Neural-network predictions for materials that may not exist (not calculations).

With ML-r2SCAN+D4, we obtain for Th2SiSe2 (P-3m1, no. 164) a Young's modulus of elasticity of 66 GPa.
Calculations on AlAg11Ca (P3m1, no. 156) with ML-DFT-r2SCAN yield a spectral width of the indefinite-permittivity range of 0.000 eV.
With ML-DFT-r2SCAN, we obtain for Mg8PdIn2 (Immm) a lateral contraction ratio ν of 0.285.
With ML-DFT-r2SCAN, we obtain for SnIrRhMg (F-43m, no. 216) a colour parameter L* of 75.0.
With ML-DFT-r2SCAN, we obtain for LiScSiO4 (Pna21) an electron Fröhlich coupling constant of 6.5.
Calculations on Mn2YSrO5 (P4/mmm, no. 123) with ML-r2SCAN+U yield a C_abs/V of a small sphere in water (400–700 nm) of 2.35 μm²/μm³.
With ML-DFT-r2SCAN, we obtain for Zn4AgBa2Ge3 (P-4m2, no. 115) a spectral width of the indefinite-permittivity range of 0.000 eV.
With ML-DFT-r2SCAN, we obtain for IrMnP8 (C2/c, no. 15) a lateral contraction ratio ν of 0.184.
Calculations on Ta3Ir2Mn3 (Immm) with ML-DFT-r2SCAN yield a density of states at the Fermi level of 0.481 per eV per atom.
Calculations on UIr2Si2 (P21/m) with ML-DFT-r2SCAN yield an optical reflectivity R at 633 nm of 50.8 %.
With ML-r2SCAN+rVV10, we obtain for CaLaMgInSN (P4mm) an optical reflectivity R at 450 nm of 28.9 %.
With ML-r2SCAN+rVV10, we obtain for Ba2OBr2 (Pmmm) (at 300 K) a heat-capacity-weighted anharmonic phonon linewidth as a percentage of frequency of 3.31.
Calculations on the tetragonal ZrO2(100)/tetragonal Cu2WS4(001) heterojunction with ML-r2SCAN+rVV10 with HSE06 band edges yield a conduction band offset Ec(ZrO2) − Ec(Cu2WS4) of 3.12 eV.
With ML-r2SCAN+rVV10 shifted to the HSE06 gap, we obtain for Tl4GeCBr4 (R-3m, no. 166) an estimated absorption threshold measured from the band-gap energy of 0.148 eV.
Calculations on AgTe8Ir12Au3 (P-3m1) with ML-DFT-r2SCAN yield a bulk modulus under hydrostatic loading of 120 GPa.
Calculations on Ca3LaB24 (Cmmm, no. 65) with ML-DFT-r2SCAN yield a ρ × λ (worst axis) of 60 ×10⁻¹⁶ Ω m².
With ML-DFT-r2SCAN, we obtain for Ag2Hf2AcNa2I15 (P-4m2, no. 115) a bandgap (r2SCAN, SOC not included) of 2.05 eV.
Calculations on FeMnYF7(010) (P21/c, no. 14) with ML-r2SCAN+U yield a scalar surface stress ½ Tr f (positive if tensile) of 0.44 N/m.
With ML-r2SCAN+U shifted to the HSE06 gap, we obtain for Al9CrO18Lu2 (P1, no. 1) a direct-transition absorption onset at α = 10 × 10⁴ cm⁻¹ of 7.02 eV.
With ML-DFT-r2SCAN, we obtain for BaPdCuSi2 (P4/nmm) an interband contribution to ε2 at 1.25 eV of 22.0.
Calculations on Pd3Cu2Al2 (C2/m) with ML-DFT-r2SCAN yield an unscreened Drude plasma frequency ħω_p of 6.67 eV.
With ML-r2SCAN+rVV10 and r2SCAN, we obtain for Bi5NaS8 (F-43m, no. 216) a maximum IR mode intensity of 4347 km/mol.
With ML-DFT-r2SCAN, we obtain for AuGa5Ca3Sr3 (Pmm2, no. 25) an optical reflectivity R at 450 nm of 48.3 %.
With ML-DFT-r2SCAN, we obtain for SnLi8O6 (R-3, no. 148) (at 300 K) a phonon frequency at which cumulative κ_lat reaches 90% of the total of 209 1/cm.